At the ML model of the study of a defect (r2SCAN, against HSE06's band edges) level, Cr_V in Mg3V2O8 in Cmce, No. 64 (remark: further charges may be stable) shows a defect's formation energy in mid-gap, under the growth that favours it of 0.4 eV. According to ML-HSE06, Sn2TeCl2 in C2/m, No. 12 has a predicted band gap of 1.6 eV. According to ML-r2SCAN and HSE06, SrMnOS in P2_1/m, No. 11 has a static dielectric constant of 9. According to ML-r2SCAN, a La2Ni3/silicon(111) Schottky contact, with O segregated at the interface has an interface energy of -2.6 J/m². According to ML-HSE06, RaInBi3Se7(001) in P-1, No. 2 (from the bulk band edges) has an ionization energy of 5.4 eV. According to ML-r2SCAN+rVV10, melt-quenched amorphous GeBOx (Ge:B = 51:49) (remark: a learned potential made the glass) has a formation energy of -2.1 eV/atom. According to ML-r2SCAN with HSE06 band edges, a RhGa/zinc oxide (0001) Schottky contact (remark: this method failed a lab check) has an electron barrier of -0.1 eV. At the ML-r2SCAN+rVV10 level, Cs10Si14I8N11F19 in P-1 shows a hole mass of 4 m_e. At the ML-r2SCAN and r2SCAN+rVV10 level, Ca3In2P4 in C2/c shows a static dielectric constant of 20. According to ML-r2SCAN+rVV10, YThPaAs4(011) in I2_12_12_1, No. 24 has a work function of 4.2 eV. According to ML-r2SCAN+D3, melt-quenched amorphous Ge–Si–P–Se–S (14 at.% Ge, 9 at.% Si, 15 at.% P, 4 at.% Se and 58 at.% S) (remark: a learned potential made the glass) has a predicted gap without tail states of 2.3 eV. At the ML-r2SCAN level, a ScRh3/3C-SiC(110) Schottky contact shows an interface energy of 1.3 J/m². According to ML-r2SCAN+rVV10 with HSE06 band edges, lithium hydroxide (001) on silver indium sulfide (103) has a valence offset (film less substrate) of -0.9 eV. At the ML-r2SCAN level, the Ni–Zn antisite pair in Ba2Zn4GaNi3 in P-4m2, No. 115 (charge: 0) shows an energy to exchange two nearby atoms of 0.0 eV. At the ML-r2SCAN with HSE06 band edges level, Mg_Sc in Sc2O3 in R-3c, No. 167 (remark: further charges may be stable) shows a transition level above valence band (0/-1) of 0.9 eV. According to ML-r2SCAN+rVV10 with HSE06 band edges, an indium(001)/monoclinic HZO(001) [ferroelectric hafnia (100)] stack (remark: this method failed a lab check) has an electron barrier of 1.2 eV.